Ag7In6 (space group R-3m, no. 166) was studied in ML-r2SCAN, where its mean imaginary dielectric constant ε₂ due to interband transitions at wavelengths of 800 to 2500 nm equals 72.

Within ML-r2SCAN, SnAgMg6 (space group P-6m2, no. 187) is found to have an Im ε_inter at ħω = 3 eV of 8.

Within ML-r2SCAN, VZnRhAl (space group F-43m) is found to have a light transmittance τv of a 10 nm layer of 22 %.

Ta2VLa6 (space group C2/m, no. 12) was studied in ML-r2SCAN, where its crystal binding energy relative to isolated atoms equals 4.8 eV per atom.